Approximate values from a learned model for real and hypothetical materials

When LaY3Mg (space group C2/m) is calculated with ML-r2SCAN, the ΘD is 226 K.
We ran ML-HSE06 + spin-orbit coupling on Zn0.125Mg0.875S0.6875Se0.3125/GaP0.5Sb0.5 on Si0.03125Ge0.96875(110) and found that its estimated energy gap of GaP0.5Sb0.5 is 1.08 eV.
We ran ML-r2SCAN on KHo(CO3)2 (space group C2/c) and found that its average longitudinal optical (LO) phonon energy is 52.1 meV.
When Al2Cu6Sn3Te3S9 (space group P-1) is calculated with ML-r2SCAN+rVV10, the calculated density is 4.74 g/cm³.